Rough figures, taken from calculations and perturbed at random

According to approximate HSE06, Cl at the O position paired with Ta at the Zr position in baddeleyite (ZrO2) has a transition level ε(2−/0) measured down from the CBM of 0.07 eV.
At the approximate HSE06 level, C at the O position paired with Ti at the Hf position in o-HfO2 (Pca21) (remark: the host may rearrange around C_O–Ti_Hf(+6); C_O–Ti_Hf(+6) may not be converged; the host may rearrange around C_O–Ti_Hf(+4)) shows a transition level ε(4+/6+) measured down from the CBM of 4.14 eV.